# Properties predicted by machine learning for materials that may not exist (not first-principles results)

monolayer InSe on 1T-TaSe2 by ML-r2SCAN+rVV10 -> unrelaxed work of adhesion 0.2 J m⁻²
a-In$_{0.5}$Sn$_{0.43}$Ge$_{0.07}$O$_{1.75}$ by ML-r2SCAN+rVV10 (remark: a learned potential made the glass) -> Young's modulus of elasticity 114 GPa
CuPt$_{4}$Pd [P4/mmm] by ML-r²SCAN -> shear elastic modulus 70 GPa
Ga$_{4}$Rh$_{4}$Ba$_{3}$ [I$\bar{4}$3m], (100)-oriented surface by ML-RPBE -> E$_{ad}$ of O using RPBE -1.2 eV
Cu$_{3}$NiHf$_{4}$ [P4/mmm] by ML-r²SCAN -> shear elastic modulus 45 GPa
PbMgO3 [R3] by ML-DD-RSH-CAM with spin-orbit coupling -> estimated energy gap 3.0 eV
Cr [I-43m], dilute Bi solute by ML-r²SCAN -> impurity solution energy relative to its pure element 2.7 eV
metallic rhodium (Rh), isolated Ru solute atom by ML-r²SCAN -> impurity solution energy relative to its pure element 0.1 eV
monolayer ZrSe2 on Ti(10-11) by ML-r2SCAN+rVV10 with HSE06 band edges (remark: this method failed a lab check) -> barrier height Φ$_{Bn}$ 0.4 eV
a-Zr$_{0.55}$La$_{0.45}$O$_{x}$N$_{y}$ (N/(N+O) = 0.22) by ML-r2SCAN with HSE06's shift (remark: a learned potential made the glass; this method failed a lab check) -> estimated Tauc optical gap 3.5 eV
Al$_{2}$FrCl$_{7}$ [P2$_{1}$] by ML-r2SCAN+U -> estimated energy gap 5.7 eV
Bi3AsS6 [Cmc21] by ML-HSE06 -> estimated energy gap 1.9 eV